Surrogate-model predictions

Within ML-predicted r2SCAN+rVV10, tetragonal Zr₂Si(001) deposited on tetragonal MoO₂(001) is found to have a work of separation of 4.35 J/m².
cubic AuZn(100) deposited on cubic PdCu₃(111) was studied in ML-predicted r2SCAN+rVV10, where its work of separation equals 3.12 J/m².
Within ML-predicted r2SCAN+rVV10, Fddd Ag2SeO4(001) on Pnnm RuP2(001) is found to have a work of separation of 1.88 J/m².
Fm-3m Al(110) on I4/mcm Ir3Si(110) was studied in ML-predicted r2SCAN+rVV10, where its work of separation equals 5.39 J/m².
orthorhombic Si₂N₂O(110) deposited on trigonal BeF₂(101̄0) was studied in ML-predicted r2SCAN+rVV10, where its work of separation equals 2.69 J/m².
cubic LaRh₂(100) deposited on fcc Au(100) was studied in ML-predicted r2SCAN+rVV10, where its work of separation equals 2.82 J/m².
bcc Cs(111) deposited on cubic CdSe(111)A was studied in ML-predicted r2SCAN+rVV10 (remark: this method failed a lab check: work of separation), where its work of separation equals 1.44 J/m².
Within ML-predicted r2SCAN+rVV10, anti-ThCr2Si2-type Gd₂BiO₂(001) deposited on cubic ZnAl₂O₄(100) (remark: this method failed a lab check: work of separation) is found to have a work of separation of 2.89 J/m².
orthorhombic PtGe(001) deposited on trigonal Ag₂BaS₂(0001) was studied in ML-predicted r2SCAN+rVV10 (remark: this method failed a lab check: work of separation), where its work of separation equals 1.13 J/m².
Within ML-predicted r2SCAN+rVV10, cubic LaPb₃(111) deposited on tetragonal Pd₄S(001) is found to have a work of separation of 2.77 J/m².
cubic LaNi₂(100) deposited on hexagonal YCuO₂(101̄0) was studied in ML-predicted r2SCAN+rVV10 (remark: this method failed a lab check: work of separation), where its work of separation equals 1.5 J/m².
Within ML-predicted r2SCAN+rVV10, β-Mn-type Mo₃Al₂C(100) deposited on C40 TaGe₂(101̄0) is found to have a work of separation of 3.53 J/m².
Within ML-predicted r2SCAN+rVV10, F-43m InP(100) on R-3m Cs2O(10-14) is found to have a work of separation of 1.04 J/m².
Within ML-predicted r2SCAN+rVV10, tetragonal SrGa₄(112) deposited on δ-NbN(100) is found to have a work of separation of 1.48 J/m².
Within ML-predicted r2SCAN+rVV10, cubic ErSb(100) deposited on MAX-phase Zr₂InN(0001) is found to have a work of separation of 2.44 J/m².
Within ML-predicted r2SCAN+rVV10, trigonal AgScSe₂(0001) deposited on monoclinic PbTi₃O₇(001) is found to have a work of separation of 0.89 J/m².
Within ML-predicted r2SCAN+rVV10, orthorhombic Mo₂C(010) deposited on cubic PtSn₂(111) is found to have a work of separation of 2.42 J/m².
Within ML-predicted r2SCAN+rVV10, tetragonal MoO₂(001) deposited on tetragonal Ta₂Ni(101) is found to have a work of separation of 3.99 J/m².
Pm-3n W(111) on Fm-3m YH2(111) was studied in ML-predicted r2SCAN+rVV10, where its work of separation equals 3.17 J/m².
Within ML-predicted r2SCAN+rVV10, Cu₃Au(111)/C-terminated antiperovskite-structured Ti₃AlC(001) (remark: this method has passed no lab check, and failed one on pairs that react) is found to have a work of separation of 2.81 J/m².
hcp Os(0001) deposited on cubic PdCu₃(100) was studied in ML-predicted r2SCAN+rVV10, where its work of separation equals 4.17 J/m².
bcc Ta(100) deposited on α-V₃S(110) was studied in ML-predicted r2SCAN+rVV10, where its work of separation equals 3.98 J/m².
Im-3m Cs(100) on P63/mmc Ti2AlN(0001) was studied in ML-predicted r2SCAN+rVV10, where its work of separation equals 0.97 J/m².
P6/mmm YGa2(0001) on R3m InSe(0001) was studied in ML-predicted r2SCAN+rVV10 (remark: this method failed a lab check: work of separation), where its work of separation equals 2.53 J/m².